Estimated by a model fitted to DFT

{"formula": "ZnO", "sg": "P63mc", "case": "Bi migration by the interstitial mechanism, wurtzite, charge +5", "xc": "ML-r²SCAN", "migration barrier [eV]": 1.82}
{"formula": "cubic Y2O3", "sg": "Ia-3", "case": "Mo on Y's site next to Na on Y's site", "xc": "surrogate HSE", "remark": "shallow levels aren't counted", "transition level above valence band (-2/-3) [eV]": 5.59}
{"formula": "wurtzite beryllium monoxide", "sg": "P6_3mc", "case": "N–Se defect pair (N_{O}–Se_{O})", "xc": "ML-HSE", "binding energy (positive if they attract) (N_O(0) + Se_O(0) → N_O–Se_O(0)) [eV]": 0.5}
{"formula": "anatase TiO2", "sg": "I41/amd", "case": "Hf on Ti's site next to Zr on Ti's site", "xc": "ML-HSE", "binding energy (positive if they attract) (between neutral defects) [eV]": -0.05}
{"formula": "A-lanthanum sesquioxide", "case": "C–C defect pair (C_{La}–C_{La})", "xc": "estimated HSE", "remark": "shallow levels aren't counted", "transition level above valence band (+5/+4) [eV]": 0.12}
{"formula": "ordered zinc-blende In0.5Ga0.5As", "case": "H interstitial migration, q=-1", "xc": "ML-r²SCAN", "migration barrier [eV]": 0.74}
{"formula": "wurtzite gallium mononitride", "case": "vacancy–Ga defect pair (Vac_{N}–Ga_{i})", "xc": "surrogate HSE", "remark": "shallow levels aren't counted", "transition level above valence band (+2/+1) [eV]": 2.4}
{"formula": "rutile tin(IV) oxide", "case": "W interstitial migration, q=+4", "xc": "ML-predicted HSE", "migration barrier [eV]": 1.62}
{"formula": "InGaZnO4", "sg": "P2/m", "case": "Se migration by the interstitial mechanism, ordered crystalline, charge +2", "xc": "ML-predicted HSE", "migration barrier [eV]": 1.22}
{"formula": "monoclinic hafnium(IV) oxide", "case": "Mn–vacancy pair moving on the Hf sublattice, q=-1", "xc": "ML-estimated HSE", "migration barrier [eV]": 3}
{"formula": "beta-Si3N4", "sg": "P63/m", "case": "Be on Si's site next to Sn on Si's site", "xc": "ML-predicted HSE", "remark": "shallow levels aren't counted", "transition level above valence band (0/-1) [eV]": 0.81}
{"formula": "4H-carborundum", "case": "Ca–Co defect pair (Ca_{C}–Co_{Si})", "xc": "ML-HSE", "binding energy (positive if they attract) (Ca_C(+1) + Co_Si(0) → Ca_C–Co_Si(+1)) [eV]": 2.59}
{"formula": "monoclinic gallium sesquioxide", "case": "C–Mn defect pair (C_{Ga}–Mn_{i})", "xc": "ML-HSE", "binding energy (positive if they attract) (C_Ga(+1) + Mn_i(+1) → C_Ga–Mn_i(+2)) [eV]": 1.13}
{"formula": "carbon (C)", "sg": "Fd-3m", "case": "F–vacancy defect pair (F_{C}–Vac_{C})", "xc": "ML-estimated HSE", "remark": "shallow levels aren't counted", "transition level below conduction band (-2/-3) [eV]": 0.03}
{"formula": "CaF2", "sg": "Fm-3m", "case": "Hf migration by the interstitial mechanism, fluorite-type, charge +4", "xc": "ML-estimated r²SCAN", "migration barrier [eV]": 2.85}
{"formula": "2H-tungsten(IV) selenide", "case": "B–Be defect pair (B_{W}–Be_{W})", "xc": "ML-predicted HSE", "binding energy (positive if they attract) (B_W(-1) + Be_W(0) → B_W–Be_W(-1)) [eV]": 0.57}